Surrogate-model predictions for possibly hypothetical materials (not first-principles results).

compound & theory & mass density (ρ) [g/cm3] \\
\hline
amorphous Si65Sr23Mg12 oxynitride with 21% N & an ML model of a learned potential & 3.10 \\
amorphous Ge₄₀Si₁₅Te₁₁Se₃₄ (at.%) & an ML model of a learned potential & 4.33 \\
amorphous Sb53Sc32Ti15 oxynitride with 23% N & an ML model of a learned potential & 4.78 \\
amorphous Si24Ge7Se69 & an ML model of a learned potential & 3.21 \\